Machine-learning estimates, not calculations

Hf0.5Zr0.5O2 in hafnia's polar orthorhombic form, with Hf and Zr in alternate (001) planes, first-neighbour pair formed by the Cr interstitial and Ca substituting for Hf / estimated HSE06 / neutral binding energy 5.56 eV
ZnSe in F-43m, vacancy-mediated yttrium diffusion, zinc-blende, on Zn's site, paired with a vacancy of Zn, charge -1 / estimated r2SCAN / activation energy for migration 1.62 eV
In0.5Ga0.5As, with In and Ga in alternate (001) planes (the real alloy is mostly random), complex of Hf replacing an In atom and a H interstitial / ML-HSE06 / binding energy at E_F = the conduction band's bottom 0.05 eV
bixbyite In2O3 in Ia-3, Ba on In's site next to interstitial H / surrogate HSE06 / binding energy (positive if they attract) (Ba_In(-1) + H_i(+1) → Ba_In–H_i(0)) 0.75 eV
zinc-blende AlAs in F-43m, Si_Al substitution paired with W on the Al site / surrogate HSE06 (remark: shallow levels aren't counted) / transition level above valence band (+1/0) 1.58 eV
CdTe, O substituting Te and migrating via a Te vacancy with charge -2, zinc-blende / ML-HSE06 / migration enthalpy 1.83 eV
zinc-blende GaAs in F-43m, Al on Ga's site next to interstitial F / ML-estimated HSE06 / pair binding energy for a Fermi level at the conduction band's bottom 0.23 eV
HfSiO4 in I41/amd, nearest-neighbor pair of zinc substituting for hafnium and substitutional yttrium on the hafnium sublattice / estimated HSE06 / pair binding energy for a Fermi level at mid-gap -0.55 eV